Output of a DFT surrogate for possibly hypothetical materials.

Formula; Space group; Method; Electronic permittivity
rhombohedral NdErB₂N₄; #155; ML-DFT (r2SCAN); 5.86
monoclinic RbMn₃AlO₈; #8; ML-r2SCAN+U and HSE06; 4.79
Cs2K4Zn2O5; C2/m; ML-r2SCAN+U and HSE06; 3.01
triclinic InSiAs₂S₈; #1; ML-hybrid DFT (HSE06); 5.17